Learned estimates of DFT results for possibly hypothetical materials:

When Y3La4S8 (space group C2/m, No. 12) is calculated with ML-DFT-r2SCAN, the C_abs/V of a small sphere in water (700–1350 nm) is 27.5 μm²/μm³.
We ran ML-r²SCAN+rVV10 on Hf4H6CuS6 (space group P2_1/c, No. 14) and found that its Pugh's ratio B/G is 1.81.
When the Mn_{Sr} defect in Sr3Mg2Ag2As4 (space group P-3m1, No. 164) (in the growth that favours it most) is calculated with ML-r²SCAN with HSE06 band edges (remark: further charges may be stable), the defect formation energy ΔHD,q (q = -1, EF = EV) is 1.87 eV.
When F on O's site in TiO2 (space group I41/amd) is calculated with ML-r²SCAN with HSE06 band edges (remark: further charges may be stable), the donor level (+1/0) below Ec is 0.00 eV.